Neural-network predictions for real and hypothetical materials (not simulated directly).

We ran ML-HSE06 + spin-orbit coupling on ZnSTe (Te content 56.25%)/InGaP (In content 25%) grown on GaAs(001) (remark: this method failed a lab check) and found that its E_v(ZnS0.4375Te0.5625) - E_v(In0.25Ga0.75P) is 0.2 eV.
When ZnCdSe (Zn content 50%)/GaAsSb (Sb content 75%) grown on InP(001) is calculated with ML-HSE06 + spin-orbit coupling (remark: this method failed a lab check), the E_v(Zn0.5Cd0.5Se) - E_v(GaAs0.25Sb0.75) is -1.5 eV.
We ran ML-HSE06 + spin-orbit coupling on In0.375Ga0.625As/InP on GaAs(001) (remark: this method failed a lab check) and found that its E_v(In0.375Ga0.625As) - E_v(InP) is 0.4 eV.
We ran ML-HSE06 + spin-orbit coupling on SiGe (Ge content 3.125%)/SiGe (Ge content 75%) grown on Si0.78125Ge0.21875(001) (remark: this method failed a lab check) and found that its E_v(Si0.96875Ge0.03125) - E_v(Si0.25Ge0.75) is -0.7 eV.
We ran ML-HSE06 + spin-orbit coupling on Al0.25Ga0.75As0.125P0.875/zinc selenide grown on GaAs(001) (remark: this method failed a lab check) and found that its E_v(Al0.25Ga0.75As0.125P0.875) - E_v(ZnSe) is 0.5 eV.
We ran ML-HSE06 + spin-orbit coupling on GaAsSb (Sb content 12.5%)/GaAsP (P content 37.5%) grown on GaAs0.375P0.625(110) (remark: this method failed a lab check) and found that its E_v(GaAs0.875Sb0.125) - E_v(GaAs0.625P0.375) is 0.5 eV.
When Al0.375Ga0.625As0.3125P0.375Sb0.3125/germanium grown on Si0.25Ge0.75(001) is calculated with ML-HSE06 + spin-orbit coupling (remark: this method failed a lab check), the E_v(Al0.375Ga0.625As0.3125P0.375Sb0.3125) - E_v(Ge) is -0.5 eV.
We ran ML-HSE06 + spin-orbit coupling on Hg0.5625Zn0.3125Mg0.125Se/In0.25Al0.625Ga0.125As0.375Sb0.625 grown on Zn0.5Mg0.5Se(001) (remark: this method failed a lab check) and found that its E_v(Hg0.5625Zn0.3125Mg0.125Se) - E_v(In0.25Al0.625Ga0.125As0.375Sb0.625) is -0.9 eV.